A fitted model's guesses (not calculations).

Task: estimate the ML-r2SCAN+rVV10 result for CuKLaTe₄ [P4/nmm, no. 129].
Answer: plasma frequency 4.8 eV

Q: What does ML-r2SCAN+rVV10 give for Sr2AuTe3 [R-3m]?
A: The plasma frequency is 2.3 eV.

Task: estimate the ML-r²SCAN result for AlGaHfZn [Pmmm, no. 47].
Answer: plasma frequency 6.1 eV

Q: What does ML-r²SCAN give for Nb2N3 [Fddd]?
A: The plasma energy in r2SCAN is 3.0 eV.

Q: What does ML-r²SCAN give for AuGaLa₂ [Pmn2₁, no. 31]?
A: The plasma frequency is 2.1 eV.

Task: estimate the ML-r²SCAN result for Al₂S₉SiV₂ [P3m1, no. 156].
Answer: plasma frequency 0.4 eV

Task: estimate the ML-r²SCAN result for MoPd₂Se₄Ti₂ [I4/m, no. 87].
Answer: plasma frequency 1.7 eV

Task: estimate the ML-r²SCAN result for Mn₃O₂S₂ [R3̄m, no. 166].
Answer: plasma frequency 2.1 eV

Task: estimate the ML-r²SCAN result for NbNiSbZn₂ [Amm2, no. 38].
Answer: plasma frequency 3.0 eV

Q: What does ML-r²SCAN give for La₂Ni₃Zn₅ [Cmc2₁, no. 36]?
A: The plasma frequency is 3.0 eV.

Task: estimate the ML-r2SCAN+rVV10 result for AsLa₁₂P₆Sb₂ [Cmcm, no. 63].
Answer: plasma frequency 1.7 eV

Q: What does ML-r²SCAN give for Ca₃Mo₂O₇ [I4/mmm, no. 139]?
A: The plasma frequency is 2.7 eV.